| formula | space group | theory | highest plasma frequency ωp in any direction [eV] |
|---|---|---|---|
| AuPt2Ag2NiLa6 | P21/m | ML-r2SCAN meta-GGA | 3.21 |
| Co6WHf | P4/mmm | ML-r2SCAN meta-GGA | 3.66 |
| MoTi2P2 | C2 | ML-r2SCAN meta-GGA | 3.01 |
| Ni13S2 | P-1 | ML-r2SCAN meta-GGA | 2.71 |
| ZrTi9BiSb2P | Cmmm | ML-r2SCAN meta-GGA | 2.57 |
| ZrMgSi4 | P6/mmm | ML-r2SCAN meta-GGA | 6.37 |
| Al5RhLa2 | Cmcm | ML-r2SCAN meta-GGA | 3.29 |
| La3AsSb2 | P-3m1 | ML-r2SCAN meta-GGA | 0.90 |
| AgPd8Sb2 | Immm | ML-r2SCAN meta-GGA | 4.91 |
| W3Ru2PdNb5La5 | I4/mcm | ML-r2SCAN meta-GGA | 3.66 |
| FeNdSi | P4/nmm | ML-r2SCAN meta-GGA | 2.28 |
| PtCa2PdLa | P3 | ML-r2SCAN meta-GGA | 2.47 |
| VFe5Au4 | P4/mmm | ML-r2SCAN meta-GGA | 5.31 |
| ZnV2N2 | Cmmm | ML-r2SCAN meta-GGA | 3.66 |
| In3VSe8 | R-3m | ML-r2SCAN+rVV10 | 1.70 |
| CuCr2Mg6Y2La | I41/a | ML-r2SCAN meta-GGA | 2.78 |
| Zn4AgSr5 | P4/mmm | ML-r2SCAN meta-GGA | 4.79 |
| GaZn3Ti | Pm | ML-r2SCAN meta-GGA | 4.79 |
| Pt7FeGa2In2Ca | P1 | ML-r2SCAN meta-GGA | 4.30 |
| Pt2Pd7Cu4Sr14 | I4/mmm | ML-r2SCAN meta-GGA | 2.54 |
| SnNiCu6GaTiTa | Cm | ML-r2SCAN meta-GGA | 3.57 |
| Hf6ScNbSi3SnC4 | I4/mmm | ML-r2SCAN meta-GGA | 4.10 |
| Ti2Ta2Mo3 | C2/m | ML-r2SCAN meta-GGA | 5.15 |
| Pd3IrNi11Cu6Zr | P3m1 | ML-r2SCAN meta-GGA | 4.00 |
| Sc4RhGe2Au | R-3m | ML-r2SCAN meta-GGA | 4.12 |
| Fe5VTa2B2 | P4/mbm | ML-r2SCAN meta-GGA | 3.86 |
| Ca4Fe3Ti | P4/mmm | ML-r2SCAN meta-GGA | 2.74 |
| La3Nb4Ag8S3 | C2/m | ML-r2SCAN meta-GGA | 3.15 |
| Pt2Te5 | C2/c | ML-r2SCAN meta-GGA | 3.54 |
| Ga3LiN | P63/mmc | ML-r2SCAN+rVV10 | 6.70 |
| Ir3Mn2Cr3 | Immm | ML-r2SCAN meta-GGA | 4.11 |
| Cr3Mn2NpHf2Si6 | P312 | ML-r2SCAN meta-GGA | 1.77 |